Machine-learning estimates for possibly hypothetical materials:

Within ML-r²SCAN+rVV10, amorphous Ge48Ga37Zr15 oxide (remark: a learned potential made the glass) is found to have a density (d) of 4.68 g/cm3.
The Sn_In + In_Sn antisite pair in Sn2Ga2In4S5 (R-3m) (charge: 0) was studied in ML-r²SCAN+rVV10, where its antisite pair formation energy (nearby sites) equals 0.42 eV.